Machine-learning estimates, not calculations

monoclinic HfO2 [P21/c], Cr_i defect and an interstitial F atom on neighbouring sites
functional: surrogate HSE06
binding energy (positive if they attract) (between neutral defects): 3.06 eV

4H-SiC [P63mc], Sb atom occupying a Si site next to a Ti_Si substitution
functional: surrogate HSE06
binding energy (attraction positive) for Sb_Si(+1) + Ti_Si(0) → Sb_Si–Ti_Si(+1): 0 eV

HfZrO4 [Pc], O at an interstitial site paired with K at a site normally held by Zr at nearest-neighbour distance, an ordered alloy
functional: estimated HSE06
association energy for K_Zr(-1) + O_i(0) → K_Zr–O_i(-1): 1.39 eV

α-Al2O3 [R-3c], Ga-on-O substitution and a single Y atom replacing Al on neighbouring sites
functional: ML-estimated HSE06
binding energy (positive if they attract) (Ga_O(-2) + Y_Al(0) → Ga_O–Y_Al(-2)): 0.49 eV